Surrogate-model predictions

We ran ML-estimated HSE06 on interstitial Cr and Sr occupying one In site on neighbouring sites in InGaZnO4 (space group P2/m) (an ordered alloy) (remark: shallow levels aren't counted) and found that its position of the +2/+1 level above the VBM is 1.69 eV. When Al on Ce's site next to Si on Ce's site in ceria (CeO2) (space group Fm-3m) is calculated with surrogate HSE06 (remark: shallow levels aren't counted), the location of ε(0/-1) above the valence band edge is 1.05 eV. We ran surrogate HSE06 on a complex of F substituting for O and a missing O atom in rock-salt MgO (remark: shallow levels aren't counted) and found that its E(+1/0) − E_VBM is 6.43 eV. We ran surrogate HSE06 on a missing oxygen atom paired with an extra, interstitial potassium atom in alpha-quartz SiO2 (space group P3221) (remark: shallow levels aren't counted) and found that its transition level above valence band (0/-1) is 6.39 eV. We ran ML-predicted HSE06 on a single Ag atom replacing La immediately neighbouring a single Ni interstitial in rhombohedral perovskite LaAlO3 (remark: shallow levels aren't counted) and found that its transition level above valence band (+1/0) is 1.4 eV. We ran ML-predicted HSE06 on substitutional sodium on the hafnium sublattice beside boron on the hafnium site in monoclinic HfO2 (remark: shallow levels aren't counted) and found that its transition level above valence band (-1/-2) is 1.28 eV. When the Be_Al-Zn_Al pair in alpha-Al2O3 (space group R-3c) is calculated with ML-predicted HSE06 (remark: shallow levels aren't counted), the energy of the +1/0 transition above the valence band top is 0.76 eV. We ran estimated HSE06 on Re on Si's site next to a vacancy of O in zircon (ZrSiO4) (remark: shallow levels aren't counted) and found that its thermodynamic charge transition level (+2/+1) from the valence band is 3.04 eV. When As on Si's site next to Ga on Si's site in zircon-type HfSiO4 is calculated with ML-estimated HSE06 (remark: shallow levels aren't counted), the 0/-2 level relative to the VBM is 4.9 eV. We ran estimated HSE06 on the O_As substitutional defect as a nearest neighbour of the Cl_As substitutional defect in zinc-blende GaAs (remark: shallow levels aren't counted) and found that its transition level above valence band (+3/+1) is 0.26 eV. We ran ML-estimated HSE06 on zinc substituting for germanium complexed with an interstitial vanadium atom in argutite (GeO2) (remark: shallow levels aren't counted) and found that its trap level Et − Ev (+1/0) is 2.94 eV. When the first-neighbour pair formed by Y on the Zr sublattice and an interstitial Be atom in m-ZrO2 is calculated with estimated HSE06 (remark: shallow levels aren't counted), the +1/-1 level relative to the VBM is 4.48 eV. When Au substituting for Si paired with Ag occupying one Si site at nearest-neighbour distance in silicon is calculated with ML-estimated HSE06 (remark: shallow levels aren't counted), the ε(+1/0) referenced to the valence band edge is 0.09 eV. We ran ML-HSE06 on La on Mo's site next to Re on Mo's site in 2H-MoS2 (remark: shallow levels aren't counted) and found that its transition level above valence band (0/-1) is 1.42 eV. When the 1NN complex of the Be interstitial with an extra H atom between lattice sites in CaF2 (space group Fm-3m) is calculated with ML-HSE06 (remark: shallow levels aren't counted), the ε(+3/+1) above the valence band maximum is 4.21 eV. When As substituting for Ge paired with a vacant Ge site in zinc-blende SiGe (an ordered alloy) is calculated with estimated HSE06 (remark: shallow levels aren't counted), the thermodynamic charge transition level (+1/0) from the valence band is 0.16 eV. When the first-neighbour pair formed by the B_Be substitutional defect and the Fe_i defect in wurtzite BeO (space group P63mc) is calculated with ML-estimated HSE06 (remark: shallow levels aren't counted), the ε(+2/+1) above the valence band maximum is 4.46 eV. When Li on In's site next to a vacancy of O in cubic In2O3 is calculated with surrogate HSE06 (remark: shallow levels aren't counted), the +1/0 thermodynamic level (from VBM) is 0.68 eV. When a complex of Hf at a site normally held by Ga and Mn occupying one Ga site at nearest-neighbour separation in hexagonal GaN is calculated with estimated HSE06 (remark: shallow levels aren't counted), the (+1/0) level measured from the valence band maximum is 1.2 eV. We ran ML-HSE06 on a complex of the Be-on-B substitution and one O atom in an interstitial position at nearest-neighbour separation in BN (space group F-43m) (remark: shallow levels aren't counted) and found that its 0/-1 level, VBM-referenced is 0.43 eV. When Sb replacing a Ge atom beside Ni at a Ge site in α-Ge is calculated with ML-estimated HSE06 (remark: shallow levels aren't counted), the energy of the +1/-1 transition above the valence band top is 0.13 eV. We ran ML-predicted HSE06 on boron at a carbon site paired with scandium at a carbon site in 3C-SiC (remark: shallow levels aren't counted) and found that its ε(+1/0) above the valence band maximum is 0.99 eV. When Ga at a site normally held by Hf directly beside the Re-on-Zr substitution in Hf0.5Zr0.5O2 in hafnia's polar orthorhombic form, with Hf and Zr in alternate (001) planes is calculated with surrogate HSE06 (remark: shallow levels aren't counted), the -3/-4 thermodynamic level (from VBM) is 5.24 eV. We ran ML-estimated HSE06 on a complex of chlorine at an oxygen site and a Mn_Ga substitution in β-Ga2O3 (remark: shallow levels aren't counted) and found that its transition level above valence band (+2/+1) is 1.09 eV. We ran estimated HSE06 on a single Re atom replacing Ti immediately neighbouring Mg on the Ti sublattice in tetragonal SrTiO3 (remark: shallow levels aren't counted) and found that its ε(0/-1) above the valence band maximum is 2.71 eV. When the As_N substitutional defect paired with the O_N substitutional defect at nearest-neighbour distance in beta-Si3N4 (space group P63/m) is calculated with estimated HSE06 (remark: shallow levels aren't counted), the thermodynamic charge transition level (+1/-1) from the valence band is 3.7 eV. We ran ML-HSE06 on the Be_C-Cl_C complex in diamond (remark: shallow levels aren't counted) and found that its transition level above valence band (+2/+1) is 0.37 eV. We ran ML-estimated HSE06 on a Ti atom occupying an Al site beside P in place of one N atom in wurtzite AlN (remark: shallow levels aren't counted) and found that its +1/0 level, VBM-referenced is 3.52 eV. When an extra, interstitial N atom beside substitutional C on the Cu sublattice in cuprite Cu2O is calculated with surrogate HSE06 (remark: shallow levels aren't counted), the thermodynamic +1/0 level above the valence band is 0.4 eV.